yttrium disulfide; ML-estimated rigidity modulus; 46.2 GPa